Output of a DFT surrogate for real and hypothetical materials.

crystal & method & remark & result \\
\hline
Fm-3m RbCl(100) on P63/mmc CaIn2P2(0001) & ML-r2SCAN+rVV10 & this method failed a lab check & ideal work of separation (W_sep) 0.4 J m-2 \\
β-(AlₓGa₁₋ₓ)₂O₃ (x = 0.625)–β-AlₓIn₁₋ₓGaO₃ (x = 0.5) heterointerface, (001) orientation, at the in-plane lattice constant of β-Al₁.₂₅In₀.₂₅Ga₀.₅O₃ & an ML model of a dielectric-dependent hybrid + spin-orbit coupling & this method failed a lab check & valence-band edge of β-Al₁.₂₅Ga₀.₇₅O₃ above that of β-Al₀.₅In₀.₅GaO₃ -0.5 eV \\